# Neural-network predictions for materials that may not exist

| compound | symmetry | theory | static dielectric constant κ |
|---|---|---|---|
| Lu2Mg3BeGeO9 | C2/m | ML-r2SCAN+U and HSE06 | 12.0 |
| Ba6Sc2Ge3Te9O6 | P2_1/m | ML-r2SCAN and r2SCAN+rVV10 | 14.7 |
| AgInSn2Se6 | Cc | ML-HSEsol | 9.7 |
| Cu3Zn(OH)6F2 | R-3m | ML-r2SCAN and HSE06 | 7.1 |